# Values estimated by a neural network for real and hypothetical materials (not first-principles results)

[ML-r2SCAN+rVV10] film of Pm-3m PrMg (100) on P6_3/mmc La (0001) (remark: this method failed a lab check): interface separation energy = 1.6 J/m²
[ML-r2SCAN with HSE06 band edges] Nb3Te on SiGe(001) (remark: this method failed a lab check): Schottky barrier height for electrons = 0.6 eV
[ML-r2SCAN] Au2Si13 in P-1: Drude plasma energy ħΩ_p = 1.8 eV
[ML-HSE06] LuIn3HgS6 in Cm, (110) surface, from the bulk band edges: ionization potential (IP) = 6.0 eV
[ML-r2SCAN with HSE06's shift] amorphous Sb17In6Zr77 (remark: a learned potential made the glass; this method failed a lab check): estimated Tauc band gap = 2.6 eV
[ML-r2SCAN] ScLi3O3 in P-31m, #162: static εr = 14
[ML-r2SCAN+rVV10 with HSE06 band edges] interface between Ir (001) and MgSiN2 (100): Schottky barrier height for electrons = 3.5 eV
[ML-r2SCAN+rVV10] C in P6_3/mmc, #194, dilute H at a substitutional site (HC): solution enthalpy referenced to the pure solute element = 3.2 eV
[ML-HSE06 + SOC] ZnS0.625Se0.125Te0.25/AlAs1−xPx (x = 0.5) heterojunction on a (001) GaAs substrate (remark: this method failed a lab check): valence band offset of ZnS0.625Se0.125Te0.25 with respect to AlAs0.5P0.5 = 0.0 eV
[ML-r2SCAN] Sn2Zn2AsP3 in C2, #5: high-frequency dielectric constant = 11
[ML-r2SCAN+rVV10 with HSE06 band edges] P-421m AgYTe2(101) on C2/m AlNbO4(20-1): valence band offset of AgYTe2 with respect to AlNbO4 = 2.5 eV
[ML-r2SCAN] interface between Ca3Ru and amorphous Al2O3 (remark: a learned potential made the glass): unrelaxed Wad = 2.5 J/m²
[ML-r2SCAN+rVV10] Bi2InBa2 in P6/mmm, #191: ΔHf = -0.9 eV per atom
[ML-r2SCANh] Sn2HgMgAs4 in I-4, #82: static εr = 17
[ML-r2SCAN] Au7AgCu4 in P-1, #2: bulk modulus K = 147 GPa
[an ML model of the study of a defect (r2SCAN, against HSE06's band edges, with one trapped carrier's self-interaction removed)] VAgCs2S4 in Fddd, #70, Sc replacing S (Sc_S) (remark: further charges may be stable): ΔHf of the defect at EF = E_VBM + Eg/2 in its most favorable growth limit = 4.5 eV
[ML-r2SCAN+rVV10] ThTe2I2 homobilayer (remark: this method failed a lab check): separation work = 0.21 J/m²
[ML-r2SCAN+rVV10] Ga12In8Te15S5 in Pbca, #61: shear modulus μ = 18 GPa
[ML-r2SCAN] La3Gd4YRuRh3 in P1: estimated band gap = 0.0 eV
[ML-r2SCAN] HfAg3F9 in Cc, #9, T/K = 300: isotope-pure lattice thermal conductivity (LTC) = 0.8 W/mK
[ML-r2SCAN+rVV10] YDy2K3Se6 in Cmm2, #35, neutral K vacancy (VK), in the potassium-rich limit: E_form = 3.5 eV
[ML-r2SCAN] crystalline YRe on amorphous ZrO2 (remark: a learned potential made the glass): unrelaxed Wad = 4.5 J/m²
[ML-r2SCAN+U and HSE06] NbCr2O6 in P1: high-frequency dielectric constant = 6.1
[ML-r2SCAN+rVV10] glassy B2O3-SiO2-Al2O3 (molar ratio 56.8:30.5:12.7) (remark: a learned potential made the glass): E_form = -2.7 eV per atom
[ML-r2SCAN] NiSi2 on ZnTe(001): interfacial energy = 1.0 J/m²
[ML-r2SCAN+rVV10 with HSE06 band edges] interface between Mo (110) and MgO (110): Schottky barrier height for electrons = 2.6 eV
[ML-r2SCAN+rVV10] film of P4/mmm NbRu (101) on Fd-3m Ca2Nb2O7 (110) (remark: this method failed a lab check): interface separation energy = 1.5 J/m²
[ML-TASK] Hf3Lu4O12 in P-1, #2: estimated band gap = 6.1 eV
[ML-r2SCAN+rVV10] glassy Te74Se22Pb4 (remark: a learned potential made the glass): Young's modulus = 19 GPa
[ML-HSE06] Ba2Si in Pnma, (010) surface, from the bulk band edges: ionization potential (IP) = 2.4 eV
[ML-r2SCAN] Al2W3Si4 in Cmcm, #63: bulk modulus K = 216 GPa
[ML-r2SCAN+rVV10 with HSE06 band edges] Fm-3m Ac (110) contact on R-3m Bi2Se3 (0001) (remark: this method failed a lab check): Schottky barrier height for electrons = -0.6 eV